compound & symmetry & system & functional & result \\
\hline
La₃Mn₃Zn₃Si₈ & Cmc2₁, orthorhombic & - & ML-r2SCAN+rVV10 & B0 89 GPa \\
AuGaTe2 & P1 & at 300 K & ML-DFT-r2SCAN & lattice contribution to thermal conductivity in the isotopically pure limit 1.12 W m-1 K-1 \\